Machine-learning estimates, not calculations

ML-estimated r2SCAN+rVV10 run on P42/mnm CoGa3(001)/Fm-3m Cu(100) interface finished: work of interfacial separation = 2.7 J m-2
ML-estimated r2SCAN+rVV10 run on Immm V3B4(001)/Ibam Ba2ZnAs2(010) interface (remark: this method failed a lab check: work of separation) finished: work of interfacial separation = 1.4 J m-2
ML-estimated r2SCAN+rVV10 run on Fd-3m LuRh2(100)/Cmcm InPO4(011) interface (remark: this method failed a lab check: work of separation) finished: work of interfacial separation = 2.7 J m-2
ML-estimated r2SCAN+rVV10 run on P4/mbm V3B2(110)/Pm-3m Ti3AlC(100) interface finished: work of interfacial separation = 4.9 J m-2
ML-estimated r2SCAN+rVV10 run on Fd-3m LuRh2(111)/F-43m YNiSb(110) interface (remark: this method failed a lab check: work of separation) finished: work of interfacial separation = 2.9 J m-2
ML-estimated r2SCAN+rVV10 run on Ce(001) on top of TaN-ended TaN(10−11) (tungsten carbide structure) (remark: this method has passed no lab check, and failed one on pairs that react) finished: work of separation (WoS) = 3.4 J m-2
ML-estimated r2SCAN+rVV10 run on I4/mmm In(001)/I4/m Nb5Te4(110) interface finished: work of interfacial separation = 0.7 J m-2
ML-estimated r2SCAN+rVV10 run on P-6m2 MoP(0001)/Cmce KO(111) interface (remark: this method failed a lab check: work of separation) finished: work of interfacial separation = 0.7 J m-2